| crystal | symmetry | functional | remark | static relative permittivity |
|---|---|---|---|---|
| amorphous Ta$_{2}$O$_{5}$-TiO$_{2}$-HfO$_{2}$ (42 mol% TiO$_{2}$ and 13 mol% HfO$_{2}$, balance Ta$_{2}$O$_{5}$) | - | ML-r2SCAN | a learned potential made the glass | 21.2 |
| YInP2O8 | I-4m2 | ML-r2SCAN | - | 9.5 |